## β-Ga2O3/β-Al0.5In0.5GaO3 on β-Al1.25In0.5Ga0.25O3(−201)
an ML model of a dielectric-dependent hybrid+SOC results
remark: this method failed a lab check
valence band lineup (β-Ga<sub>2</sub>O<sub>3</sub> measured from β-Al<sub>0.5</sub>In<sub>0.5</sub>GaO<sub>3</sub>): -0.4 eV

## SrGeO<sub>3</sub>/Ag<sub>0.5</sub>K<sub>0.5</sub>TaO<sub>3</sub> heterostructure (substrate: PbZr<sub>0.25</sub>Sn<sub>0.75</sub>O<sub>3</sub>(001))
an ML model of a dielectric-dependent hybrid+SOC results
remark: this method failed a lab check
valence band lineup (SrGeO<sub>3</sub> measured from K<sub>0.5</sub>Ag<sub>0.5</sub>TaO<sub>3</sub>): 0.2 eV

## PbHfO<sub>3</sub>/SrTiO<sub>3</sub> heterostructure (substrate: PrScO<sub>3</sub>(001))
an ML model of a dielectric-dependent hybrid+SOC results
remark: this method failed a lab check
valence band lineup (PbHfO<sub>3</sub> measured from SrTiO<sub>3</sub>): 0.5 eV

## β-Ga<sub>1.25</sub>Al<sub>0.75</sub>O<sub>3</sub>/β-InScO<sub>3</sub> heterostructure (substrate: β-Al<sub>0.5</sub>Ga<sub>1.5</sub>O<sub>3</sub>(001))
an ML model of a dielectric-dependent hybrid+SOC results
remark: this method failed a lab check
valence band lineup (β-Al<sub>0.75</sub>Ga<sub>1.25</sub>O<sub>3</sub> measured from β-InScO<sub>3</sub>): -0.4 eV

## NaSbO<sub>3</sub>/Y<sub>0.5</sub>La<sub>0.5</sub>ScO<sub>3</sub> heterostructure (substrate: KTa<sub>0.75</sub>Sb<sub>0.25</sub>O<sub>3</sub>(001))
an ML model of a dielectric-dependent hybrid+SOC results
remark: this method failed a lab check
valence band lineup (NaSbO<sub>3</sub> measured from La<sub>0.5</sub>Y<sub>0.5</sub>ScO<sub>3</sub>): -0.6 eV

## BaHf0.5Ge0.5O3/LaAl0.5Sc0.5O3 on BiAl0.75Sc0.25O3(001)
an ML model of a dielectric-dependent hybrid+SOC results
remark: this method failed a lab check
valence band lineup (BaHf<sub>0.5</sub>Ge<sub>0.5</sub>O<sub>3</sub> measured from LaAl<sub>0.5</sub>Sc<sub>0.5</sub>O<sub>3</sub>): -0.4 eV

## PbHf<sub>0.5</sub>Zr<sub>0.5</sub>O<sub>3</sub>/SrSnO<sub>3</sub> heterostructure (substrate: BaHf<sub>0.25</sub>Ti<sub>0.75</sub>O<sub>3</sub>(001))
an ML model of a dielectric-dependent hybrid+SOC results
remark: this method failed a lab check
valence band lineup (PbZr<sub>0.5</sub>Hf<sub>0.5</sub>O<sub>3</sub> measured from SrSnO<sub>3</sub>): 1.4 eV

## PbTi<sub>0.5</sub>Zr<sub>0.5</sub>O<sub>3</sub>/SrSnO<sub>3</sub> heterostructure (substrate: KTa<sub>0.25</sub>Nb<sub>0.75</sub>O<sub>3</sub>(001))
an ML model of a dielectric-dependent hybrid+SOC results
remark: this method failed a lab check
valence band lineup (PbZr<sub>0.5</sub>Ti<sub>0.5</sub>O<sub>3</sub> measured from SrSnO<sub>3</sub>): 1.6 eV